Estimates, from a fitted model

# ML-estimated energy gap [eV]; ML-estimated formation enthalpy [eV/atom]; ML-estimated static permittivity
Li2PdI6 is 1.07, -0.68, 9.4
Ir2GeSe5 is 0.89, -0.44, 16.1
La1.8Nd0.2CdS4 is 2.48, -2.0, 18.8
Mn₀.₉₆Ga₂Co₀.₀₄Se₄ is 2.51, -0.78, 9.9
CaBiBrO₂ is 3.45, -2.1, 14.4
RbI₀.₇Br₀.₃ (Fm-3m, #225) is 5.88, -1.8, 4.81
Cd₀.₁₅Zn₀.₈₅Te is 2.14, -0.58, 10.1
Cd₀.₁₅Ca₀.₈₅O is 5.14, -3.0, 12.4
CaCu0.96Ni0.04P (P63/mmc) is 1.62, -0.9, 19.2
Nd₂MgRu₀.₈₅W₀.₁₅O₆ is 0.97, -2.9, 19.5
IrAs₃O₉ is 2.50, -1.2, 8.2
Rb4Mg(AlSe3)2 is 3.23, -1.4, 7.6
Cr₀.₀₁Zn₂Te₄Ga₀.₉₉Ag (I-42m, #121) is 1.41, -0.43, 10.8
LiCd₃GaSi₂O₉ is 4.21, -2.3, 9.4
Na₈Fe₃Cu₆Sn₅Se₂₀ is 1.01, -0.65, 13.4
FeBrO is 2.30, -1.3, 10.1
Cs₂NaGdCl₅.₆Br₀.₄ is 5.78, -2.5, 7.1
NaSb(PO4)2 is 4.54, -2.2, 7.5
AgAl₀.₀₅In₀.₉₅GeSe₄ is 1.73, -0.44, 10.8
Fe(NOS)₂ is 2.39, -0.40, 6.2
Tl₈Al₂Ge₂S₁₂Hg is 2.16, -0.59, 23.8
Dy₃InS₆ is 2.07, -1.9, 17.7
MgPr₀.₄Yb₁.₆Se₄ is 1.96, -1.8, 13.9
Lu₀.₂₈Nd₀.₇₂VO₄ is 3.54, -3.1, 11.6
Mg₀.₆Ni₀.₄O is 3.91, -2.4, 9.9
Sb₂S₂Te is 0.83, -0.26, 111
Ag₂Ge₀.₀₅S₄Sn₀.₉₅Sr is 1.62, -0.9, 12.7
Ga₁.₇₁Sb₀.₂₉Te₀.₁₅ is 0.73, -0.11, 25.0
BaAl₂As₂ is 1.01, -0.8, 16.8
C₀.₄B₀.₆ is 2.38, -0.16, 9.2
Cd₂Os₀.₄Ru₁.₆O₇ is 0.44, -1.2, 23.3
Ag₄ZnSnSe₄S is 1.15, -0.34, 11.0